Machine-learning estimates, not calculations

- monoclinic Ga2O3, nearest-neighbor Mg_Ga–F_i pair: ML-HSE06 association energy for n-type limit, E_F = E_c (positive means attraction) -0.02 eV
- sapphire (Al2O3), nearest-neighbor Mo_Al–Zr_Al pair: ML-predicted HSE06 association energy for neutral pair from neutral constituents (positive means attraction) 1.27 eV
- Si, nearest-neighbor Ag_Si–Na_i pair: ML-estimated HSE06 association energy for Ag_Si[0] + Na_i[+] -> (Ag_Si–Na_i)[+] (positive means attraction) 0.37 eV
- rutile GeO2 (P42/mnm), N on O's site next to interstitial Cl: ML-estimated HSE06 association energy for n-type limit, E_F = E_c (positive means attraction) 0.16 eV
- InGaZnO4 (P2/m, No. 10), nearest-neighbor Be_Zn–In_O pair, an ordered alloy: ML-predicted HSE06 association energy for Be_Zn[0] + In_O[+] -> (Be_Zn–In_O)[+] (positive means attraction) 1.24 eV
- 4H-SiC (P63mc), Be on Si's site next to interstitial Li: estimated HSE06 association energy for Be_Si[2-] + Li_i[+] -> (Be_Si–Li_i)[-] (positive means attraction) 2.1 eV
- bixbyite In2O3, nearest-neighbor S_O–W_In pair: surrogate HSE06 association energy for S_O[4+] + W_In[3+] -> (S_O–W_In)[7+] (positive means attraction) -3.09 eV
- Ge, nearest-neighbor Fe_i–Li_i pair: ML-estimated HSE06 association energy for neutral pair from neutral constituents (positive means attraction) 0.19 eV
- baddeleyite (ZrO2), nearest-neighbor As_O–In_Zr pair: estimated HSE06 association energy for Fermi level at the host's own trapped hole's level (positive means attraction) 1.3 eV
- hexagonal La2O3 (P-3m1, No. 164), nearest-neighbor Y_La–Zn_La pair: ML-predicted HSE06 association energy for Y_La[0] + Zn_La[3-] -> (Y_La–Zn_La)[3-] (positive means attraction) 0.19 eV
- fluorite CaF2, nearest-neighbor Si_F–Ta_Ca pair: ML-predicted HSE06 association energy for E_F = E_v + E_g/2 (positive means attraction) 3.16 eV
- wurtzite AlN (P63mc), As on N's site next to Ti on Al's site: ML-HSE06 association energy for As_N[0] + Ti_Al[-] -> (As_N–Ti_Al)[-] (positive means attraction) 0.68 eV
- GaN, nearest-neighbor Mn_Ga–Mn_Ga pair: estimated HSE06 association energy for Mn_Ga[-] + Mn_Ga[-] -> (Mn_Ga–Mn_Ga)[2-] (positive means attraction) -0.23 eV
- rutile SnO2 (P42/mnm, No. 136), nearest-neighbor Mg_Sn–V_O pair: ML-HSE06 association energy for E_F = E_v + E_g/2 (positive means attraction) 2.32 eV
- InP, nearest-neighbor Ca_In–Mg_In pair: ML-HSE06 association energy for p-type limit, E_F = E_v (positive means attraction) 0.04 eV
- beta-Si3N4, nearest-neighbor O_N–Mn_i pair: ML-estimated HSE06 association energy for O_N[0] + Mn_i[0] -> (O_N–Mn_i)[0] (positive means attraction) 1.59 eV
- HfO2 (Pca21, No. 29), nearest-neighbor Nb_Hf–S_O pair: ML-predicted HSE06 association energy for Nb_Hf[+] + S_O[2+] -> (Nb_Hf–S_O)[3+] (positive means attraction) 0.08 eV
- zinc-blende ZnS (F-43m, No. 216), nearest-neighbor Ti_Zn–N_i pair: surrogate HSE06 association energy for neutral pair from neutral constituents (positive means attraction) 1.97 eV
- rutile (TiO2), nearest-neighbor Al_Ti–F_i pair: surrogate HSE06 association energy for Al_Ti[-] + F_i[+] -> (Al_Ti–F_i)[0] (positive means attraction) 0.63 eV
- C (Fd-3m), vacancy of C next to interstitial Li: surrogate HSE06 association energy for p-type limit, E_F = E_v (positive means attraction) 2.31 eV
- zinc-blende Si0.5Ge0.5, nearest-neighbor Sb_Ge–H_i pair, an ordered alloy: ML-HSE06 association energy for Sb_Ge[+] + H_i[-] -> (Sb_Ge–H_i)[0] (positive means attraction) 0.63 eV
- ordered Hf0.5Zr0.5O2 (Pc, No. 7), nearest-neighbor Li_Hf–Fe_i pair, an ordered alloy: estimated HSE06 association energy for neutral pair from neutral constituents (positive means attraction) 6.88 eV
- tetragonal SnO, nearest-neighbor C_Sn–Ge_Sn pair: ML-estimated HSE06 association energy for C_Sn[0] + Ge_Sn[0] -> (C_Sn–Ge_Sn)[0] (positive means attraction) 0.12 eV
- ZnO, nearest-neighbor Sb_Zn–Co_i pair: surrogate HSE06 association energy for Sb_Zn[3+] + Co_i[+] -> (Sb_Zn–Co_i)[4+] (positive means attraction) -1.64 eV